Task: estimate the ML-r2SCAN result for trigonal thallium silver gallium fluoride TlAg₂GaF₆ [P-3, trigonal].
Answer: electron band mass 0.7 mₑ

Task: estimate the ML-r2SCAN result for amorphous Si₀.₃₅Y₀.₃₅Al₀.₃O₁.₂N₀.₃₂ (remark: a learned potential made the glass).
Answer: formation energy per atom (ΔEf) -2.9 eV atom⁻¹

Task: estimate the ML-r2SCAN result for monoclinic scandium gallium aluminum nitride Sc₁₁GaAl₁₂N₂₄ (13-1) [Pm, monoclinic].
Answer: surface energy per unit area 1.8 J/m2

Task: estimate the ML-r2SCAN+U result for orthorhombic strontium chromium oxide Sr₂CrO₄ [Immm, orthorhombic] (temp. 300 K).
Answer: κL (isotopically pure) 7 W/(m K)